# Neural-network predictions for materials that may not exist (not calculations)

compound & space group & system & functional & remark & result \\
\hline
UMgBa2O6 & Fm-3m, cubic & neutral V_{Ba}, Ba-rich chemical potentials & ML-r2SCAN meta-GGA & - & formation energy 9.5 eV \\
Ga2ZnSiO6 (100) & P2/m, monoclinic & from the bulk band edges & ML-r2SCAN meta-GGA & - & E_vac − E_VBM 7.2 eV \\
Ge2P (001) & I41/amd, tetragonal & - & ML-r2SCAN meta-GGA & - & E_ads(O) from r2SCAN 0.2 eV \\
BaPO3 (010) & P21/c, monoclinic & from the bulk band edges & ML-r2SCAN meta-GGA & - & E_vac − E_VBM 6.2 eV \\
Ba4SrZn5 & P4/mmm & - & ML-r2SCAN meta-GGA & - & plasma frequency ωp 4.1 eV \\
amorphous Si16Sb5Te79 & - & - & ML-r2SCAN+rVV10 & a learned potential made the glass & Young's modulus E 17 GPa \\
MoTl3Al2Zr2Sm5 (100) & P4/mbm, tetragonal & - & ML-r2SCAN meta-GGA & - & specific surface energy 1.2 J/m^2 \\
amorphous Co47Fe20B33 & - & - & ML-r2SCAN meta-GGA & a learned potential made the glass & ΔE_form 0.0 eV/atom \\
Hf2IrAl3 & P63/mmc & (21-30) surface & ML-r2SCAN meta-GGA & - & WF 3.9 eV \\
CsMnInBr4 & P21/m & at 300 K & ML-r2SCAN+U+rVV10 & - & κ_lat without phonon-isotope scattering 0.30 W/m·K \\
bilayer FeCl3 & - & - & ML-r2SCAN+rVV10 & this method failed a lab check & interlayer separation energy 0.19 J/m^2 \\
amorphous Hf51Al21La15Co13 oxide & - & - & ML-r2SCAN with HSE06's shift & a learned potential made the glass; this method failed a lab check & estimated optical band gap (Tauc) 4.7 eV \\
I4/mmm Ba4As2O(001) on C2/m Ga2O3(100) & - & - & ML-r2SCAN+rVV10 with HSE06 band edges & - & valence band offset Ev(Ba4As2O) − Ev(Ga2O3) 3.6 eV \\
Ti2O3F2 & C2 & at 300 K & ML-r2SCAN meta-GGA & - & κ_lat without phonon-isotope scattering 5 W/m·K \\
disilicon dinitride oxide (100) [Cmc21]/arsenic telluride (100) [C2/m] interface & - & - & ML-r2SCAN+rVV10 with HSE06 band edges & - & valence band offset Ev(Si2N2O) − Ev(As2Te3) -2.9 eV \\
PtLaSi3 & I4mm, tetragonal & - & ML-PBEsol with spin–orbit coupling & - & intrinsic resistivity at 300 K 23 μΩ·cm \\